1. (1 1 2)-oriented intermetallic LuZr2Bi surface (P42/mmc): ML-r2SCAN surface energy per unit area 1.15 J m⁻²